Approximate values from a learned model for known or invented materials (not simulated directly):

[ML-RPBE] VRh14Ge (P4/mmm), (101) surface: adsorption energy of CO by RPBE = -1.86 eV
[ML-r²SCAN with hybrid band edges] a-LaO1.29N0.14/GaN interface (remark: a learned potential made the glass; this method failed a lab check): electron barrier = 1.16 eV